MAX-phase Hf₂GeC(101̄0) by an ML model of the study of adsorption in HSE06+D4 (starting from r2SCAN+rVV10's structures) => ΔE_H* (HSE06+D4) -0.1 eV
Hf₂TiO₆(110) in P4₂/mnm, #136 by ML-RPBE => adsorption energy of atomic hydrogen at the GGA-RPBE level -0.1 eV
Zr₂₇Sc₂₄NbN₂₅(001) in P2₁2₁2, #18 by ML-RPBE => adsorption energy of atomic hydrogen at the GGA-RPBE level -0.8 eV
Ba₂AgBi(010) in Cmcm, #63 by ML-RPBE => adsorption energy of CO calculated with the RPBE functional -0.4 eV